At the ML-r²SCAN with HSE06 band edges level, O vacancy in LaBi3O6 (space group P1) (in the growth that favours it most) (remark: further charges may be stable) shows a formation energy with Fermi level in mid gap of 0.09 eV.
According to an ML model of a dielectric-dependent hybrid + SOC, the interface of PbZrO3 with SrHfxSn1−xO3 (x = 0.75), coherently strained to (001)-oriented SrTiO3 (remark: this method failed a lab check) has a hole barrier from the first layer into the second of 1.46 eV.
According to ML-DFT (r2SCAN), C1 Nb2 V3 (space group I4mm) has a plasma frequency of 3.95 eV.
At the ML-DFT (r2SCAN) level, a crystalline TiAlN2 gate electrode on a-HfO2, interfacial oxygen 4.5 nm⁻² (remark: a learned potential made the glass) shows a unrelaxed work of separation of 5.40 J/m².
According to ML-r²SCAN with HSE06 band edges, a Li-for-Zn substitution (Li(Zn)) in O4 W1 Zn2 (space group C2/c) (in the growth limit that most favours this defect) (remark: further charges may be stable) has a formation energy with Fermi level in mid gap of 0.80 eV.
At the ML-DFT (r2SCAN) level, Cr1 Na1 O4 Rb1 (space group P31c) (remark: without LO-TO splitting) shows a highest zone-center phonon frequency of 958 cm-1.
At the ML-HSE06 + SOC level, GaAs/Al0.5Ga0.5As0.75P0.25 on AlP(001) (remark: this method failed a lab check) shows a hole barrier from the first layer into the second of 0.46 eV.
According to ML-DFT (r2SCAN), F1 Ga8 La1 Ni2 Rh2 (space group P3) has a predicted band gap of 0.00 eV.
According to ML-DFT (r2SCAN), Na1 Nb1 O3 (space group P2_12_12_1) has a hole mass of 4.4 m_e.
At the ML-DFT (r2SCAN) level, Al7 Ge14 La4 Mo1 (space group R3m) shows a shear modulus of 43.9 GPa.
According to ML-r²SCAN with HSE06 band edges, a F-for-O substitution (F(O)) in Ag1 Mg1 O4 V1 (space group Pnma) (remark: further charges may be stable) has a transition level above valence band (+1/0) of 2.49 eV.
At the ML-hybrid DFT (HSE06) level, I1 O6 Rb5 (space group C2/m) shows a predicted band gap of 3.24 eV.
According to ML-r²SCAN+rVV10, amorphous germanium silicon aluminum oxide (Si/(Ge+Si+Al) = 0.24, Al/(Ge+Si+Al) = 0.04) (remark: a learned potential made the glass) has a formation energy of -2.06 eV/atom.
At the ML-r²SCAN+rVV10 level, a (311) slab of Ba4 Ga2 S3 Te3 (space group Cmm2) (from the bulk band edges) shows an ionization energy of 4.09 eV.
According to ML-r²SCAN+rVV10, amorphous Zr–W–O–N (23.5 at.% Zr, 12.1 at.% W, 26.4 at.% O and 38 at.% N) (remark: a learned potential made the glass) has a Young's modulus of 139 GPa.
At the ML-DFT (r2SCAN) level, a N3Ir gate electrode on a-HfO2 (remark: a learned potential made the glass; this method failed a lab check) shows an effective work function of 4.33 eV.
At the ML-r²SCAN with hybrid band edges level, the a-Sn0.6Al0.4N1.2/Ge7Sn interface (remark: a learned potential made the glass; this method failed a lab check) shows an electron barrier of 0.47 eV.
At the ML-DFT (r2SCAN) level, Ca1 F2 H4 Mg1 N2 (space group P2_1) shows an electronic permittivity by r2SCAN of 2.39.
According to ML-DFT (r2SCAN), Cl3 Sc1 (space group P6_3/mmc) has an electronic permittivity by r2SCAN of 3.17.
According to ML-DFT (r2SCAN), Cu2 Mg3 Pd1 (space group C2/m) has a shear modulus of 33.5 GPa.
At the ML-r²SCAN+rVV10 level, As6 Ba3 Sn1 (space group Pmm2) shows a hole mass of 0.77 m_e.
According to ML-DFT (r2SCAN), B2 O6 Sc1 Y1 (space group P-1) has a static dielectric constant of 12.0.
At the ML-DFT (r2SCAN) level, a (11-20) slab of Al4 Sc4 Si3 Sn1 (space group R3m) shows a surface energy of 1.13 J/m2.
According to ML-r²SCAN, quasi-harmonic to first order, In1 Te4 Y2 (space group R-3m) has a mean linear thermal expansion at 300 K by r2SCAN of 15.6 10⁻⁶/K.
According to ML-DFT (r2SCAN), NiP in contact with Si (110), with Al segregated at the interface has an interface energy of 0.83 J/m².
According to ML-DFT (r2SCAN), the (210) surface of CeTi (space group Pm-3m) has a work function of 3.10 eV.
At the ML-r²SCAN+rVV10 level, HfSi (210) grown on LiI (110) (remark: this method failed a lab check) shows a work of separation of 0.59 J/m².
At the ML-r²SCAN+rVV10 level, single-layer PdS2 contacted by Ti3C2Cl2 shows a unrelaxed work of separation of 0.25 J/m².
According to ML-DFT (r2SCAN), the Mg–Na antisite pair in As1 Mg1 Na1 (space group P4/nmm) (charge: 0) has an energy to exchange two nearby atoms of 1.53 eV.
At the ML-HSE06 + SOC level, the interface of Al0.375Ga0.625As0.5Sb0.5 with AlxGa1−xSb (x = 0.25), coherently strained to (001)-oriented GaSb (remark: this method failed a lab check) shows a hole barrier from the first layer into the second of -0.17 eV.
At the ML-DFT (r2SCAN) level, MgAuGa2 (space group Cmcm) shows a shear modulus of 34.0 GPa.
According to ML-r²SCAN+rVV10 and PBEsol+U, Cd1 K4 Sc4 Te12 Zn3 (space group P-1) has a static dielectric constant of 15.7.